Estimates, from a fitted model

Each compound, then its ML-estimated shear modulus [GPa]
Ba4N: 4.4
PdBaSe3 (Pnma, No. 62): 15
InO2: 65
CuBaSb (P63/mmc, No. 194): 31
P63/mmc Li0.64Mg5.36: 19
FeIn2O4: 54
P63/mmc V2Zr3: 23
Al2Ho2SrSe7 (I4/mmm, No. 139): 25
Al0.72Cu0.08Co6.32W0.88: 100
Ni2TiCdSb2: 46
Sr2.99Mg0.01Fe1.96Al0.04Si3O12: 69
CaH4SeO6: 17
Al0.4Ti3C2Au0.6: 100
SrH2O2: 20
Gd2NbTaO8: 70
Bi4Y6S15: 29